# Estimates from a network trained on simulations (not calculations)

We ran ML-r2SCAN meta-GGA on LiIn2O2 [P3m1] and found that its estimated electronic band gap is 0.00 eV.
We ran ML-r2SCAN meta-GGA on one nickel and one indium atom with their lattice sites swapped in In2Ni [No. 225] (charge: 0) and found that its antisite pair formation energy (nearby sites) is 2.27 eV.
When Al4Ni21As4Pd3 [P-3m1] is calculated with ML-r2SCAN meta-GGA, the free-carrier plasma frequency is 2.69 eV.
We ran ML-r²SCAN with HSE06 band edges on S_F in GaBaF5 [No. 19] (remark: further charges may be stable) and found that its transition level ε(0/+) measured from the VBM is 3.56 eV.